Estimated by a model fitted to DFT

According to estimated HSE06, a single S atom replacing Si paired with substitutional Be on the Si site at nearest-neighbour distance in 4H-SiC has a pair binding energy at total charge -2 of 0.54 eV. According to ML-predicted HSE06, a C atom occupying a Hf site next to substitutional Mo on the Hf sublattice in monoclinic HfO2 has a binding energy (attraction positive) for C_Hf(0) + Mo_Hf(0) → C_Hf–Mo_Hf(0) of 0.46 eV. At the surrogate HSE06 level, one Mo atom in place of a host Zn atom and Cu at a site normally held by Zn on neighbouring sites in B4 ZnO shows a binding energy in the neutral charge state of 0.57 eV. At the surrogate HSE06 level, Ge on Si's site next to interstitial C in β-Si3N4 in P63/m shows an equilibrium binding energy at mid-gap of 0.27 eV. At the ML-estimated HSE06 level, copper at a germanium site next to a phosphorus atom occupying a germanium site in germanium shows a binding energy (positive if they attract) (Fermi level at the conduction band's bottom) of 1.12 eV. At the estimated HSE06 level, the first-neighbour pair formed by one La atom in place of a host Al atom and substitutional Ti on the Al site in wurtzite AlN shows a charge-neutral pair binding energy of 0.2 eV. At the ML-predicted HSE06 level, a Re atom occupying a Si site beside P substituting for Si in α-quartz SiO2 shows a pair binding energy for a Fermi level at mid-gap of 0.12 eV. According to ML-estimated HSE06, Mg on Ti's site next to Mn on Sr's site in tetragonal SrTiO3 has an energy gain upon Mg_Ti(0) + Mn_Sr(+1) → Mg_Ti–Mn_Sr(+1) of 0.46 eV.